Approximate values from a learned model (not first-principles results)

C₅H₈F₂S₃ [P2₁, #4] | ML-r2SCAN+rVV10 | energy of formation -0.30 eV/atom